Machine-learning estimates, not calculations

Crystal  Space group  System  Method  Result
4H-SiC  -  Sb on C's site next to a vacancy of Si  ML-HSE06  binding energy (positive if they attract) (Fermi level at the conduction band's bottom) 4.65 eV
β-Ga2O3  C2/m  In on Ga's site next to interstitial Li  estimated HSE06  binding energy for all-neutral constituents 0.03 eV
silicon  -  Li at an interstitial site in the first coordination shell of the Cr interstitial  ML-predicted HSE06  binding energy in the neutral charge state 0.34 eV
bixbyite In2O3  -  complex of Zr at an In site and an In interstitial  ML-HSE06  binding energy, neutral complex from neutral partners -0.14 eV
crystalline InGaZnO4, with Ga and Zn ordered in rows  -  first-neighbour pair formed by one Fe atom in an interstitial position and Sr substituting for In  surrogate HSE06  complex binding energy with E_F at the valence band's top 1.11 eV
cubic BN  -  nearest-neighbor pair of a V_B vacancy and substitutional Hf on the B sublattice  ML-HSE06  complex binding energy with E_F at the conduction band's bottom 2.5 eV
alpha-quartz SiO2  -  Sc_Si-Zr_Si pair  ML-estimated HSE06  binding energy (positive if they attract) (between neutral defects) 0.32 eV
ferroelectric orthorhombic HfO2  -  N atom occupying an O site paired with a N atom at an interstitial site  ML-estimated HSE06  fixed-charge binding energy for N_O(-1) + N_i(-1) → N_O–N_i(-2) -0.03 eV
wurtzite BeO  P63mc  As_Be substitution paired with Na replacing a Be atom  surrogate HSE06  binding energy evaluated at the conduction band's bottom -1.31 eV
α-Al2O3  -  Ca_Al-Se_O complex  ML-estimated HSE06  fixed-charge binding energy for Ca_Al(0) + Se_O(+2) → Ca_Al–Se_O(+2) 2.05 eV
cuprite Cu2O  -  C on O's site next to interstitial F  surrogate HSE06  energy gain upon C_O(0) + F_i(+1) → C_O–F_i(+1) 1.85 eV
diamond (C)  -  extra, interstitial N atom paired with an extra, interstitial N atom  ML-predicted HSE06  binding energy for E_F pinned at mid-gap 4.15 eV
Si2N2O  Cmc21  strontium substituting for silicon beside selenium substituting for nitrogen  ML-predicted HSE06  binding energy (positive if they attract) (Se_N(+1) + Sr_Si(-2) → Se_N–Sr_Si(-1)) 2.21 eV
2H-MoS2  P63/mmc  interstitial Li next to interstitial Na  ML-estimated HSE06  pair binding energy for a Fermi level at the valence band's top -0.35 eV
anatase TiO2  -  Si substituting for O in the first coordination shell of one H atom in an interstitial position  estimated HSE06  binding energy evaluated at the conduction band's bottom 0.63 eV
HfSiO4  I41/amd  H_i-N_i pair  estimated HSE06  energy lowering upon pairing, H_i(+1) + N_i(-2) → H_i–N_i(-1) 2.38 eV
monoclinic ZrO2  -  Hf on Zr's site next to interstitial K  ML-predicted HSE06  binding energy (positive if they attract) (between neutral defects) 0.05 eV
rutile SnO2  P42/mnm  nearest-neighbor pair of Ga replacing a Sn atom and C in place of one Sn atom  surrogate HSE06  binding energy (positive if they attract) (C_Sn(0) + Ga_Sn(0) → C_Sn–Ga_Sn(0)) 0.9 eV
C-type Sc2O3  -  N_O-Na_i complex  ML-HSE06  binding energy (positive if they attract) (N_O(-1) + Na_i(+1) → N_O–Na_i(0)) 0.48 eV
wurtzite AlN  -  Si substituting for Al immediately neighbouring Lu on the Al sublattice  ML-predicted HSE06  binding energy associated with Lu_Al(0) + Si_Al(+1) + e⁻ → Lu_Al–Si_Al(0) 0.47 eV
hexagonal GeO2  -  interstitial Cl beside a V_Ge vacancy  ML-HSE06  pair binding energy at total charge -3 2.79 eV
HfZrO4  Pc  As_Hf-V_O complex, an ordered alloy  ML-predicted HSE06  energy released by the reaction As_Hf(-2) + v_O(0) → As_Hf–v_O(-2) 1.72 eV
zinc-blende GaSb  -  Mo substituting for Ga paired with S at a Sb site  estimated HSE06  pair binding energy at total charge 0 0.78 eV
wurtzite GaN  P63mc  nearest-neighbour pair of the As_N substitutional defect and substitutional Si on the N site  surrogate HSE06  binding energy (positive if they attract) (As_N(0) + Si_N(+1) → As_N–Si_N(+1)) 0.99 eV
zinc-blende ZnSe  -  complex of substitutional C on the Se sublattice and an O atom at an interstitial site  ML-HSE06  binding energy (positive if they attract) (C_Se(0) + O_i(0) → C_Se–O_i(0)) 1.31 eV
CuAu-I ordered InGaAs2  -  single La atom replacing In as a nearest neighbour of Ni occupying one Ga site, an ordered alloy  ML-estimated HSE06  binding energy associated with La_In(0) + Ni_Ga(-1) → La_In–Ni_Ga(-1) 0.01 eV
β-Si3N4  -  O on the N site next to a Zn_Si substitution  surrogate HSE06  fixed-charge binding energy for O_N(+1) + Zn_Si(-1) → O_N–Zn_Si(0) 1.57 eV